Output of a DFT surrogate for materials that may not exist:

Crystal	Space group	System	Functional	Result
tetragonal ZnNb2Rh3 intermetallic	P4/mmm, tetragonal	-	ML-r2SCAN	reflectivity at 650 nm 62 %
hexagonal N3SeZr4	P6_3/mmc, hexagonal	-	ML-r2SCAN	cohesive energy 6.7 eV/atom
tetragonal zinc sulfide ZnS	P4_2/ncm, tetragonal	(001) surface, from the bulk band edges	ML-HSE06	CBM depth below vacuum 3.0 eV
monoclinic magnesium palladium fluoride MgPdF4	P2_1/c, monoclinic	at a temperature of 300 K	ML-r²SCAN+rVV10	median relaxation time of heat-carrying phonons 8 ps
monoclinic C3H3F3KNO3S	P2_1/c, monoclinic	-	ML-r²SCAN + spin-orbit coupling	SOC-induced valence-band spin splitting 0.0 meV
Nb3Ag5Sn2Au	P4/mmm	-	ML-r2SCAN	ε2^inter(1.25 eV) 28
orthorhombic palladium gold arsenide Pd5AuAs2	Immm, orthorhombic	-	ML-r2SCAN	reflectivity at 633 nm 60 %
orthorhombic B2EuH14N2	Pbcn, orthorhombic	-	ML-r²SCAN+rVV10 shifted to the HSE06 gap	constringence 27
tetragonal strontium phosphide Sr3P2	P4_2/nmc, tetragonal	-	ML-r²SCAN + spin-orbit coupling	linear spin-splitting coefficient of the conduction band 0.000 eV Å
ScPd2Sn	P63/mmc	-	ML-r2SCAN	ε2^inter(0.5 eV) 36
orthorhombic Mn11Zn4Pd9 intermetallic	Cmmm, orthorhombic	-	ML-r2SCAN	cohesive energy 3.7 eV/atom
monoclinic In2Li2STe3	C2, monoclinic	-	ML-r²SCAN+rVV10 and r²SCAN	electron polaron binding energy 18 meV
tetragonal BrC2CrN2Rb	I4/mmm, tetragonal	-	ML-r²SCAN shifted to the HSE06 gap	estimated energy difference ΔE (absorption onset minus band gap) 0.13 eV
orthorhombic IrK7LaO24Ta7	F222, orthorhombic	-	ML-r2SCAN	hole density-of-states effective mass 6 mₑ
hexagonal La3Rh2AuZn3 intermetallic	P-62m, hexagonal	-	ML-r2SCAN	ν 0.35
Ba4As2Te	Cc	-	ML-r²SCAN+rVV10	elastic stiffness constant C12 19 GPa